K2LiLu(BO3)2 (space group P2/m, #10) by ML-r2SCAN meta-GGA → energy separation to the next conduction band 0.87 eV